Estimates for ideal, clean interfaces

{"formula": "orthorhombic Zr2Se(100)/orthorhombic NaAlF4(010)", "xc": "estimated r2SCAN+rVV10", "remark": "this method failed a lab check: work of separation", "ideal work of separation (W_sep) [J/m2]": 0.31}
{"formula": "film of TiAl(101) on Mo-ended Mo2B(001)", "xc": "estimated r2SCAN+rVV10", "remark": "this method has passed no lab check, and failed one on pairs that react", "separation work [J/m2]": 4.58}
{"formula": "film of Tl(0001) on N-ended Ta2N(11−21)", "xc": "estimated r2SCAN+rVV10", "remark": "this method has passed no lab check, and failed one on pairs that react", "separation work [J/m2]": 0.9}
{"formula": "Fm-3m Al(100) on P21/c La2Si2O7(001)", "xc": "estimated r2SCAN+rVV10", "remark": "this method failed a lab check: work of separation", "ideal work of separation (W_sep) [J/m2]": 1}
{"formula": "SiO2(101) [I-42d]/tetragonal CuGaS2(101)", "xc": "estimated r2SCAN+rVV10", "ideal work of separation (W_sep) [J/m2]": 1.73}
{"formula": "hexagonal TaS2(0001)/tetragonal SnO2(101)", "xc": "estimated r2SCAN+rVV10", "remark": "this method failed a lab check: work of separation", "ideal work of separation (W_sep) [J/m2]": 0.4}
{"formula": "C15 LuIr2(100)/orthorhombic Ba2ZnBi2(010)", "xc": "estimated r2SCAN+rVV10", "remark": "this method failed a lab check: work of separation", "ideal work of separation (W_sep) [J/m2]": 2.02}
{"formula": "fcc Au(111)/trigonal SiTe2(10-10)", "xc": "estimated r2SCAN+rVV10", "ideal work of separation (W_sep) [J/m2]": 0.88}
{"formula": "hexagonal Ta4AlC3(0001)/orthorhombic PdSi(111)", "xc": "estimated r2SCAN+rVV10", "ideal work of separation (W_sep) [J/m2]": 4.3}
{"formula": "monoclinic Gd3BiO3(20-1)/β-BaCu4S3(010)", "xc": "estimated r2SCAN+rVV10", "ideal work of separation (W_sep) [J/m2]": 1.42}
{"formula": "hexagonal SrPd5(0001)/hexagonal Na3Sb(0001)", "xc": "estimated r2SCAN+rVV10", "remark": "this method failed a lab check: work of separation", "ideal work of separation (W_sep) [J/m2]": 2.13}
{"formula": "rhombohedral Ni3Se2(10-11)/orthorhombic Nb2C(201)", "xc": "estimated r2SCAN+rVV10", "ideal work of separation (W_sep) [J/m2]": 2.85}